Estimates, from a fitted model

# ML-estimated elastic constant C44 [GPa]; ML-estimated Debye temperature [K]
SrSm3F11 is 39.6 350
K10Nd3Br19 is 6.3 140
Sn7Mo3 is 53 270
Ge2B2O7 is 53 550
Ce7Ir3 is 21.1 150
Cs2InCuCl6 is 10.6 170
Nb0.7Mo0.3 (space group Im-3m) is 38.3 320
Fe2.83Ni1.17 is 102 390